Neural-network predictions for real and hypothetical materials

We ran an ML model of a dielectric-dependent hybrid + SOC on the LaGa0.75Sc0.25O3/SrZrO3 heterojunction on Sr0.5Pb0.5Sn0.5Ti0.5O3(001) (remark: this method failed a lab check) and found that its ΔE_c (SrZrO3 relative to LaGa0.75Sc0.25O3) is -0.98 eV.
When the Na0.5Ag0.5NbO3/BaTiO3 heterojunction on SrSnO3(001) is calculated with an ML model of a dielectric-dependent hybrid + SOC (remark: this method failed a lab check), the ΔE_c (BaTiO3 relative to Na0.5Ag0.5NbO3) is 0.27 eV.
We ran an ML model of a dielectric-dependent hybrid + SOC on La0.5Y0.5ScO3/Ba0.5Sr0.5Zr0.75Hf0.25O3 on La0.5Bi0.5ScO3(001) (remark: this method failed a lab check) and found that its ΔE_c (Ba0.5Sr0.5Zr0.75Hf0.25O3 relative to La0.5Y0.5ScO3) is -1.14 eV.
We ran an ML model of a dielectric-dependent hybrid + SOC on the PbSnO3/CaGeO3 heterojunction on KTaO3(001) (remark: this method failed a lab check) and found that its ΔE_c (CaGeO3 relative to PbSnO3) is -0.46 eV.